{"compound": "Y5ScN6", "space_group": "#12", "system": "O_N", "method": "ML-HSE", "remark": "further charges may be stable", "(+1/0) donor level above the valence band [eV]": 1.09}
{"compound": "monolayer ZrSe2 on TiN(100)", "method": "ML-r²SCAN+rVV10", "ideal work of separation (unrelaxed) [J/m²]": 1.00}
{"compound": "copper (Cu)", "space_group": "#225", "system": "dilute Ag impurity", "method": "ML-r²SCAN", "impurity solution energy relative to its pure element [eV]": 0.61}
{"compound": "Ca3Al2Si3O12", "space_group": "#230", "system": "Mg_Ca, Δμ at the growth limit of lowest defect ΔH_f", "method": "ML-r²SCAN with HSE06 band edges", "remark": "further charges may be stable", "formation energy ΔE_f with the Fermi level at the center of the bandgap [eV]": 0.46}
{"compound": "Al0.125Ga0.875As0.25P0.75/GaAs on GaAs(001)", "method": "ML-HSE06 with spin–orbit coupling", "remark": "this method failed a lab check", "valence band offset E_v(Al0.125Ga0.875As0.25P0.75) − E_v(GaAs) [eV]": -0.27}
{"compound": "junction between In0.0625Ga0.9375As0.8125P0.1875 and InAs0.1875P0.8125 on a (001) GaAs0.8125Sb0.1875 substrate", "method": "ML-HSE06 with spin–orbit coupling", "remark": "this method failed a lab check", "valence band offset E_v(In0.0625Ga0.9375As0.8125P0.1875) − E_v(InAs0.1875P0.8125) [eV]": 0.21}
{"compound": "dysprosium hydroxide (Dy(OH)3)", "space_group": "#176", "system": "C_O", "method": "ML-DD-RSH-CAM", "remark": "further charges may be stable; 4f levels left out", "(+1/0) donor level above the valence band [eV]": 4.46}
{"compound": "Na2HgO2", "space_group": "#61", "method": "ML-r²SCAN+rVV10", "shear modulus [GPa]": 18.7}